At the ML-r2SCAN+rVV10 level, MgZr6Al2SbAu2 (space group P-4) shows a modulus of rigidity of 49 GPa.
According to ML-r2SCAN+rVV10, YBi7S12 (space group P2_1/m) has a modulus of rigidity of 19.8 GPa.
According to ML-DFT (r2SCAN), LiAg6Cd (space group P3) has a modulus of rigidity of 24.4 GPa.
At the ML-DFT (r2SCAN) level, MgTi2N4 (space group Pnma) shows a modulus of rigidity of 87 GPa.
According to ML-r2SCAN+rVV10, Rb2RaLa3Ti6Bi6O6 (space group P4/nmm) has a modulus of rigidity of 26.5 GPa.
According to ML-DFT (r2SCAN), GeScN (space group P4/nmm) has a modulus of rigidity of 65 GPa.
At the ML-DFT (r2SCAN) level, SrAu4Te (space group F-43m) shows a modulus of rigidity of 20.3 GPa.
According to ML-r2SCAN+rVV10, Cs2KLa2ScS6 (space group P-1) has a modulus of rigidity of 22.5 GPa.